PuScK2O6 in Fm-3m by ML-r2SCAN => distance to the next valence band of its spin 0.000 eV
Tl2VAm3O12 in R-3m by ML-r2SCAN => distance to the next valence band of its spin 0.047 eV
NaLi2CeCl6 in R3 by ML-r2SCAN => distance to the next valence band of its spin 1.847 eV
ZrCoLa2O6 in R-3 by ML-r2SCAN+U => distance to the next valence band of its spin 0.032 eV
V2MgCuO6 in P21/c by ML-r2SCAN+U => distance to the next valence band of its spin 0.000 eV
Ca2RuIrO6 in C2/m by ML-r2SCAN => distance to the next valence band of its spin 0.262 eV
Fe3GaNa3RbI16 in Amm2 by ML-r2SCAN+U+rVV10 => distance to the next valence band of its spin 0.015 eV
UGd2Ra3O9 in P-3m1 by ML-r2SCAN => distance to the next valence band of its spin 0.011 eV
AlFeCu2O5 in Pna21 by ML-r2SCAN+U => distance to the next valence band of its spin 0.000 eV
NaSn2IrO6 in P21/c by ML-r2SCAN => distance to the next valence band of its spin 0.001 eV
Cr3Mn10Mg3O25 in P2/c by ML-r2SCAN+U => distance to the next valence band of its spin 0.018 eV
C10H15ClCuN2O2As in P-1 by ML-r2SCAN+rVV10 => distance to the next valence band of its spin 0.040 eV
URb2K2Te4 in C2/m by ML-r2SCAN+rVV10 => distance to the next valence band of its spin 0.160 eV
TiFe2P3O12 in C2/c by ML-r2SCAN+U => distance to the next valence band of its spin 0.050 eV
Pu2FrKCl8 in P2/m by ML-r2SCAN+rVV10 => distance to the next valence band of its spin 0.029 eV
Li2MnBr3F in I-42d by ML-r2SCAN+U+rVV10 => distance to the next valence band of its spin 0.041 eV
Fe3LaO4Br4 in Amm2 by ML-r2SCAN+rVV10 => distance to the next valence band of its spin 0.060 eV
KCuRh2O4 in P-3m1 by ML-r2SCAN+U => distance to the next valence band of its spin 0.004 eV
KMnPO3Cl3 in P21/c by ML-r2SCAN+U => distance to the next valence band of its spin 0.001 eV
U3BaSi3H2O14 in P-3m1 by ML-r2SCAN+U+rVV10 => distance to the next valence band of its spin 0.009 eV
Cr2GaNaO4 in I-42m by ML-r2SCAN+U => distance to the next valence band of its spin 0.243 eV
MoHf2O6 in C2/c by ML-r2SCAN+U => distance to the next valence band of its spin 0.096 eV
CrLiRb2I6 in P-3m1 by ML-r2SCAN+U+rVV10 => distance to the next valence band of its spin 0.036 eV
Si24H24Cl2CuBr8O10 in C2/c by ML-r2SCAN+rVV10 => distance to the next valence band of its spin 0.027 eV